Surrogate-model predictions

crystal; space group; system; functional; remark; result
alpha-Al2O3; R-3c; F interstitial adjacent to Mo occupying one Al site; ML-HSE06; shallow levels aren't counted; location of ε(0/-1) above the valence band edge 4.93 eV
HfZrO4; Pc; I at a site normally held by O and La at a site normally held by Hf on neighbouring sites, an ordered alloy; ML-predicted HSE06; shallow levels aren't counted; E(+4/+2) − E_VBM 0.77 eV
4H-SiC; -; first-neighbour pair formed by one Mg atom in place of a host Si atom and Pt at a site normally held by C; ML-predicted HSE06; shallow levels aren't counted; transition level above valence band (-1/-2) 2.63 eV
α-quartz SiO2; -; O interstitial and Cd on the Si sublattice on neighbouring sites; surrogate HSE06; shallow levels aren't counted; +2/+1 charge-state transition energy above the VBM 0.18 eV
rutile SnO2; -; complex of a C_O substitution and F replacing an O atom; ML-estimated HSE06; shallow levels aren't counted; thermodynamic +3/0 level above the valence band 2.16 eV
diamond (C); -; complex of an Al_C substitution and a F_i interstitial; surrogate HSE06; shallow levels aren't counted; position of the 0/-1 level above the VBM 1.68 eV
zincite (ZnO); -; Al on Zn's site next to interstitial Fe; ML-estimated HSE06; shallow levels aren't counted; location of ε(+3/+2) above the valence band edge 0.84 eV
β-Ga2O3; -; substitutional Mo on the Ga site adjacent to substitutional S on the O site; surrogate HSE06; shallow levels aren't counted; ε(+5/+3) above the valence band maximum 0.88 eV
zinc-blende Si0.5Ge0.5; -; vanadium interstitial neighboring substitutional Sc on the Si site, chemically ordered alloy; ML-predicted hybrid DFT (HSE06); shallow levels aren't counted; charge-state transition level (+1/0) referenced to the VBM 0.57 eV
monoclinic ZrO2; -; interstitial C next to interstitial O; ML-HSE06; shallow levels aren't counted; E(+4/+2) − E_VBM 1.32 eV
rock-salt MgO; -; nitrogen at an oxygen site beside lithium at a magnesium site; ML-estimated HSE06; shallow levels aren't counted; (+3/+2) level measured from the valence band maximum 0.55 eV
zinc-blende BAs; -; Cu_B-As_i pair; ML-predicted HSE06; shallow levels aren't counted; transition level above valence band (+1/0) 0.23 eV
rhombohedral LaAlO3; R-3c; nearest-neighbor pair of Ta replacing a La atom and a C_La substitution; ML-estimated HSE06; shallow levels aren't counted; thermodynamic charge transition level (-1/-2) from the valence band 4.14 eV
diamond cubic Si; -; nearest-neighbour pair of an extra Fe atom between lattice sites and a single Be interstitial; ML-HSE06; shallow levels aren't counted; ε(+2/+1) referenced to the valence band edge 0.02 eV
monoclinic HfO2; P21/c; C interstitial and interstitial F side by side; ML-estimated HSE06; shallow levels aren't counted; position of the -1/-3 level above the VBM 3.93 eV
zinc-blende InP; F-43m; Mn_i interstitial beside Fe at an In site; estimated HSE06; shallow levels aren't counted; ε(+2/+1) above the valence band maximum 0.15 eV
wurtzite GaN; -; V_N-Cl_i pair; ML-predicted HSE06; shallow levels aren't counted; ε(+1/0) referenced to the valence band edge 2.09 eV
InGaZnO4; P2/m; B replacing a Ga atom paired with Ca at a Zn site, an ordered alloy; estimated HSE06; shallow levels aren't counted; ε(+1/0) referenced to the valence band edge 0.43 eV
HfSiO4; I41/amd; In_Si-Cu_i pair; surrogate HSE06; shallow levels aren't counted; location of ε(+2/+1) above the valence band edge 0.79 eV
rutile GeO2; -; extra C atom between lattice sites directly beside Al occupying one Ge site; ML-predicted HSE06; shallow levels aren't counted; transition level above valence band (0/-1) 3.47 eV
bulk hexagonal BN; -; Mg_B-W_B complex; surrogate HSE06; shallow levels aren't counted; 0/-1 thermodynamic level (from VBM) 4.54 eV
germanium; -; O on Ge's site next to interstitial Cl; ML-estimated HSE06; shallow levels aren't counted; (0/-1) level measured from the valence band maximum 0.44 eV
hexagonal La2O3; -; Mn on La's site next to interstitial O; ML-predicted HSE06; shallow levels aren't counted; thermodynamic +2/+1 level above the valence band 0.77 eV
sinoite (Si2N2O); -; Mo_Si-Nb_Si pair; estimated HSE06; shallow levels aren't counted; transition level above valence band (-1/-2) 5.4 eV
β-Si3N4; -; S on N's site next to Si on N's site; ML-HSE06; shallow levels aren't counted; thermodynamic charge transition level (+2/0) from the valence band 2.59 eV
bixbyite In2O3; -; calcium in place of one indium atom paired with a calcium atom occupying an indium site; surrogate HSE06; shallow levels aren't counted; transition level above valence band (+1/0) 0.64 eV
2H-AlN; -; nearest-neighbour pair of Fe substituting for Al and the B_Al substitutional defect; estimated HSE06; shallow levels aren't counted; transition level above valence band (+1/0) 0.71 eV
bulk 2H-MoS2; -; interstitial Na atom and an interstitial Cr atom on neighbouring sites; ML-estimated HSE06; shallow levels aren't counted; transition level for +2/+1 relative to the VBM 0.87 eV
litharge-type SnO; -; Mn_Sn-Na_Sn complex; estimated HSE06; shallow levels aren't counted; transition level above valence band (0/-1) 0.47 eV